Surrogate-model predictions

compound, case, functional, migration barrier [eV]
4H-SiC, "vacancy-assisted diffusion of substitutional Sn on Si sites, q = -1", ML-estimated r²SCAN, 3.73